Machine-learning estimates for real and hypothetical materials

[ML-HSE06 with spin-orbit coupling where it matters, averaged at 300 K, over all directions] Tl4Ga3AlS8 in Cc: direction-averaged hole mass from HSE06 = 1.02 m0